Estimated by a model fitted to DFT

Re(0001)/Bi2O3(−101)
functional: ML-estimated r²SCAN+rVV10
remark: this method failed a lab check: a work of adhesion's change between two substrates
work of separation W_sep: 1.59 J/m2

cubic ZrRh3(100) deposited on fcc Al(100)
functional: ML-estimated r²SCAN+rVV10
work of separation W_sep: 6.19 J/m2

Pm-3m TbMg(100) on C2/m NbAs2(001)
functional: ML-estimated r²SCAN+rVV10
work of separation W_sep: 3.6 J/m2

hexagonal MgB2(10-11) deposited on rhombohedral Bi4Se3(0001)
functional: ML-estimated r²SCAN+rVV10
work of separation W_sep: 0.72 J/m2

AgMg(110)/rutile-structured TiO2(110)
functional: ML-estimated r²SCAN+rVV10
remark: this method failed a lab check: a work of adhesion's change between two substrates
work of separation W_sep: 1.62 J/m2

tetragonal BaO2(001) deposited on orthorhombic antiperovskite Ba3GeO(010)
functional: ML-estimated r²SCAN+rVV10
work of separation W_sep: 0.76 J/m2

P6222 TaGe2(0001) on Im-3m Cs(111)
functional: ML-estimated r²SCAN+rVV10
work of separation W_sep: 0.81 J/m2

tetragonal Nb3B2(100) deposited on hexagonal CdS(10-10)
functional: ML-estimated r²SCAN+rVV10
remark: this method failed a lab check: work of separation
work of separation W_sep: 2.17 J/m2